Ba2YMgPo6Pt2O2 (space group Fm-3m) | ML-HSE06 | predicted band gap 0.00 eV